Estimates for ideal, clean interfaces

Within estimated r2SCAN+rVV10, SrHg(111) grown on CoAl2O4(111) (remark: this method failed a lab check: work of separation) is found to have a separation work of 2.27 J/m².
Within estimated r2SCAN+rVV10, Fm-3m ZrC(100) on P42/mmc PtS(001) (remark: this method failed a lab check: work of separation) is found to have a separation work of 2.36 J/m².